Estimates, from a fitted model

Columns: ML-estimated band-gap energy [eV]; ML-estimated Debye temperature [kelvins]; ML-estimated thermal conductivity λ [W/(m K)]; ML-estimated bulk modulus B [GPa]; ML-estimated rigidity modulus [gigapascals]
K0.15Cs0.85Br: 6.83, 140, 0.65, 15.4, 7.9
Mo0.9W0.1Te2: 0.85, 200, 13.6, 37.7, 28
K4HgP1.6As0.4: 1.37, 180, 1.21, 18.5, 8
AuNO4 (P21/c): 2.73, 180, 3.07, 17.7, 10
Sr6Zn7O16: 3.34, 380, 2.91, 105, 47
Bi12Ge0.2Sn0.8O20: 3.14, 240, 1.15, 65, 31
K6As0.19Nb3.81S25: 1.99, 220, 1.17, 18.5, 11
PdBa2Si3: 0.41, 260, 3.39, 52, 30
KBi0.3Sm0.7S2: 2.14, 250, 1.00, 41.4, 25
In0.9Fe0.1Au7O12: 1.69, 260, 6.5, 126, 42
Te8.3Fe0.7S8: 1.20, 170, 1.38, 19.7, 12
NaNbS2O7: 3.52, 340, 2.00, 29.7, 21
InLi3P2: 1.84, 440, 5.4, 45.8, 39
Cu3GeO10As2: 3.08, 390, 3.09, 68, 38
Cl0.99Br0.01: 3.26, 150, 1.15, 5.8, 3.6
Sc0.7In0.3N: 2.09, 640, 7.7, 195, 130
Ba1.1Sr0.9ZnWO6: 3.58, 360, 2.23, 134, 59
EuErAgSe3: 1.79, 200, 0.98, 52, 26
Pb0.9Hg0.1Br2: 3.31, 110, 0.374, 21.3, 7.1
Ti2LiN3 (Cmc21): 1.58, 620, 8.5, 143, 80
Lu2Er4Sr3O12: 5.45, 390, 1.99, 129, 71
Hg2Cs3Cl7: 3.74, 110, 0.429, 15.5, 5.3
CsYb0.9Lu0.1ZnS3: 2.66, 210, 1.24, 33.2, 18
Cr0.2V0.8O2: 1.17, 510, 2.84, 107, 54